Surrogate-model predictions

[ML-estimated r2SCAN+rVV10] Mo (110) (Im-3m)/CuInSe2 (101) (I-42d) (remark: this method failed a lab check: work of separation): interfacial work of separation = 2.61 J/m2
[ML-estimated r2SCAN+rVV10] Co2MnSn (111) (Fm-3m)/YMg (110) (Pm-3m): interfacial work of separation = 3.48 J/m2
[ML-estimated r2SCAN+rVV10] VB (010) (Cmcm)/RbI (110) (Fm-3m) (remark: this method failed a lab check: work of separation): interfacial work of separation = 0.58 J/m2
[ML-estimated r2SCAN+rVV10] R-3m CuRhO2(01-12) on I-42d ZnGeP2(110): interfacial work of separation = 1.43 J/m2
[ML-estimated r2SCAN+rVV10] AgInSe2 (103) (I-42d)/GeTe (110) (Fm-3m): interfacial work of separation = 0.43 J/m2
[ML-estimated r2SCAN+rVV10] Sr (10-11) (P6_3/mmc)/TiTe2 (0001) (P-3m1): interfacial work of separation = 1.48 J/m2
[ML-estimated r2SCAN+rVV10] P4/nmm Ba2OTe(001) on P-421m AgYTe2(001): interfacial work of separation = 0.51 J/m2
[ML-estimated r2SCAN+rVV10] ZrB2 (11-20) (P6/mmm)/TiSi2 (010) (Cmcm): interfacial work of separation = 3.81 J/m2
[ML-estimated r2SCAN+rVV10] P63/mcm Y5Si3(10-10) on Fm-3m Ag(100): interfacial work of separation = 2.18 J/m2
[ML-estimated r2SCAN+rVV10] Im-3m Cr(111) on P42/mnm MoO2(001): interfacial work of separation = 3.26 J/m2
[ML-estimated r2SCAN+rVV10] Ir (001) coating on ilmenite-type ZnTiO3 (0001) (remark: this method failed a lab check: a work of adhesion's change between two substrates): interfacial work of separation = 1.32 J/m2
[ML-estimated r2SCAN+rVV10] MnTiO3 (10-14) (R-3)/Cu2SiS3 (010) (Cc): interfacial work of separation = 1.09 J/m2
[ML-estimated r2SCAN+rVV10] LaAlO3 (10-14) (R-3c)/Cs2TeCl6 (110) (Fm-3m): interfacial work of separation = 0.32 J/m2
[ML-estimated r2SCAN+rVV10] FePt (001) (P4/mmm)/PrH2 (111) (Fm-3m): interfacial work of separation = 3.25 J/m2
[ML-estimated r2SCAN+rVV10] I4/mmm Pt2Si(101) on I41md NbAs(001): interfacial work of separation = 3.99 J/m2
[ML-estimated r2SCAN+rVV10] ZrW2 (111) (Fd-3m)/GaF3 (01-12) (R-3c) (remark: this method failed a lab check: work of separation): interfacial work of separation = 2.42 J/m2
[ML-estimated r2SCAN+rVV10] TaAs2 (10-1) (C2/m)/Pr2O2S (0001) (P-3m1) (remark: this method failed a lab check: work of separation): interfacial work of separation = 0.79 J/m2
[ML-estimated r2SCAN+rVV10] BaMgF4 (010) (Cmc2_1)/Cu2CdGeSe4 (103) (I-42m): interfacial work of separation = 0.26 J/m2
[ML-estimated r2SCAN+rVV10] P63/mmc Be(0001) on P21/m NbSe3(10-1): interfacial work of separation = 0.36 J/m2
[ML-estimated r2SCAN+rVV10] Pd3Sn (111) (Pm-3m)/ZnSe (110) (F-43m) (remark: this method failed a lab check: work of separation): interfacial work of separation = 0.97 J/m2
[ML-estimated r2SCAN+rVV10] P4132 Nb3Al2C(110) on R-3m B(11-20) (remark: this method failed a lab check: work of separation): interfacial work of separation = 3.86 J/m2
[ML-estimated r2SCAN+rVV10] B13C2 (01-12) (R-3m)/TiAl3 (001) (I4/mmm): interfacial work of separation = 4.57 J/m2
[ML-estimated r2SCAN+rVV10] Ca3WO6 (001) (P2_1/c)/ZnSe (110) (F-43m): interfacial work of separation = 1 J/m2
[ML-estimated r2SCAN+rVV10] P63/mmc Hf(10-10) on Pnnm In4Se3(100) (remark: this method failed a lab check: work of separation): interfacial work of separation = 2.7 J/m2
[ML-estimated r2SCAN+rVV10] Ti (0001) (P6_3/mmc)/Bi2O3 (10-1) (P2_1/c) (remark: this method failed a lab check: work of separation): interfacial work of separation = 3.86 J/m2
[ML-estimated r2SCAN+rVV10] P42/mnm MoO2(101) on Fddd TiSi2(010): interfacial work of separation = 2.39 J/m2
[ML-estimated r2SCAN+rVV10] R-3m GaGeTe(0001) on P-3m1 Pr2O2S(0001): interfacial work of separation = 0.42 J/m2
[ML-estimated r2SCAN+rVV10] NdSe (100) (Fm-3m)/BaZnOS (010) (Cmcm) (remark: this method failed a lab check: work of separation): interfacial work of separation = 0.71 J/m2
[ML-estimated r2SCAN+rVV10] ZrC (100) (Fm-3m)/ScPt3 (100) (Pm-3m): interfacial work of separation = 3.01 J/m2
[ML-estimated r2SCAN+rVV10] Y (0001) coating on fluorite-type ThO2 (111) (remark: this method failed a lab check: a work of adhesion's change between two substrates): interfacial work of separation = 1.37 J/m2
[ML-estimated r2SCAN+rVV10] Ce (111) coating on delafossite-type PdCoO2 (01−12) (remark: this method has passed no lab check, and failed one on pairs that react): interfacial work of separation = 3.45 J/m2
[ML-estimated r2SCAN+rVV10] TaC (100) (Fm-3m)/SnF4 (001) (I4/mmm) (remark: this method failed a lab check: work of separation): interfacial work of separation = 1.34 J/m2